Estimated by a model fitted to DFT

{"formula": "4H-CSi", "sg": "No. 186", "case": "Ti_Si–Ti_C", "xc": "estimated HSE06", "E_bind (isolated defects minus complex) for Ti_C•• + Ti_Si× ⇌ (Ti_C-Ti_Si)•• [eV]": 0.85}
{"formula": "m-HfO₂", "case": "complex formed by an interstitial vanadium atom and La on the Hf site", "xc": "ML-HSE06", "remark": "shallow levels aren't counted", "ε(2+/+) − E_v [eV]": 2.64}